ML estimates for materials that may not exist (not first-principles results)

When cubic K$_{2}$SiF$_{6}$ (111) grown on cubic GeTe (111) is calculated with ML-r²SCAN+rVV10 with HSE06 band edges, the valence band offset ΔE$_{v}$ (positive if lower in GeTe) is -5.68 eV.
We ran ML-r2SCAN on LaY$_{3}$B$_{18}$P$_{6}$ (Pmmm) and found that its predicted band gap is 0.00 eV.
When MgHgTe2 (P-4m2) is calculated with ML-r²SCAN and r²SCAN+rVV10, the optical dielectric constant is 7.83.
We ran ML-r²SCAN+rVV10 on amorphous Al67Zr26Zn7 oxide (remark: a learned potential made the glass) and found that its density is 4.02 g/cc.
When amorphous Ge20In13As7Se60 is calculated with ML-r2SCAN (remark: a learned potential made the glass), the DC dielectric constant is 13.0.
When glassy SiNH (atomic ratio Si:N:H = 51:18:31, mass density 1.867 g cm⁻³) is calculated with ML-r²SCAN+rVV10 (remark: a learned potential made the glass), the formation energy relative to the pure elements is -0.19 eV per atom.
We ran ML-r2SCAN on RbLiAl$_{4}$SnS$_{9}$ (R3m) (remark: without LO-TO splitting) and found that its highest phonon wavenumber at q = 0 (without LO–TO splitting) is 462 1/cm.
When a neutral Zn vacancy in Zr2ZnSi (Amm2) (Zn-rich) is calculated with ML-r2SCAN, the E$_{f}$ is 2.12 eV.
We ran ML-r2SCAN on La$_{2}$PtCu$_{3}$Si$_{4}$ (I4mm) and found that its Drude plasma energy ħΩ_p is 4.57 eV.
When glassy As–Te–S (4 at.% As, 46 at.% Te and 50 at.% S) is calculated with ML-r²SCAN with HSE06's shift (remark: a learned potential made the glass; this method failed a lab check), the predicted Tauc optical gap is 0.80 eV.
When O on N's site in ScAlN2 (Pmc21) is calculated with ML-HSE06 (remark: further charges may be stable), the (+1/0) level relative to the valence band maximum is 3.59 eV.
We ran ML-r²SCAN+rVV10 with HSE06 band edges on orthorhombic WTe$_{2}$ (001) on a tetragonal KN$_{3}$ (100) substrate (remark: this method failed a lab check) and found that its n-SBH is 3.98 eV.
We ran ML-r²SCAN+rVV10 on rock salt-structured NbN (001) covered by Pt (111) (remark: this method failed a lab check) and found that its work of separation (WoS) is 3.39 J/m2.
When a-HfO$_{2}$ with a Nb$_{3}$Cd overlayer is calculated with ML-r2SCAN (remark: a learned potential made the glass; this method failed a lab check), the effective metal work function is 3.71 eV.
We ran ML-r2SCAN on SrCaMgGa2N4 (Cc) and found that its formation enthalpy is -0.85 eV per atom.
When Ca$_{5}$PbCl$_{12}$ (C2/m) is calculated with ML-r²SCAN+rVV10, the predicted band gap is 4.79 eV.
We ran ML-r²SCAN+rVV10 on glassy Ge–As–Te–Se (23 at.% Ge, 25 at.% As, 20 at.% Te and 32 at.% Se) (remark: a learned potential made the glass) and found that its Young's modulus is 20.2 GPa.
We ran ML-r2SCAN on Sr2ReBiMo2Se7 (P1) (remark: without LO-TO splitting) and found that its highest phonon wavenumber at q = 0 (without LO–TO splitting) is 295 1/cm.
We ran ML-r2SCAN on P at infinite dilution in aluminum (I4/mmm) and found that its heat of solution ΔH$_{sol}$ from the pure element is 0.60 eV.
When the Sr$_{5}$Rh$_{2}$Te$_{2}$ (100) surface (Cmce) is calculated with ML-r2SCAN, the surface formation energy is 0.40 J/m2.
We ran ML-r²SCAN+rVV10 on P4/mmm MnAl(001) on Pm-3m ErMg(100) (remark: this method failed a lab check) and found that its work of interfacial separation is 2.80 J/m2.
We ran ML-HSE06 on the Al$_{2}$SnO$_{4}$ (120) surface (Ama2) (from the bulk band edges) and found that its ionisation energy is 7.25 eV.
We ran ML-HSE06 on NbAlTl2O7 (P4212) and found that its optical dielectric constant is 5.27.
When ZrTi$_{2}$Sb (Cmcm) is calculated with ML-HSE06, the predicted band gap is 0.00 eV.